Predictions of a model fitted to DFT for materials that may not exist (not first-principles results)

At the ML-r2SCAN meta-GGA level, hexagonal scandium titanium aluminum arsenide (Sc20Ti10Al9As9) [P-62m, #189] shows an estimated band gap of 0.00 eV.

At the ML-r²SCAN+rVV10 level, tetragonal barium hafnium tantalum oxide (Ba3HfTa4O15) [P4/mbm, #127] shows an estimated band gap of 2.81 eV.

According to ML-r²SCAN+rVV10, orthorhombic rubidium lutetium manganese telluride (RbLuMnTe3) [Cmcm, #63] has an estimated band gap of 1.66 eV.

At the ML-r2SCAN meta-GGA level, orthorhombic RhPd2Al2 intermetallic [Cmmm, #65] shows an estimated band gap of 0.00 eV.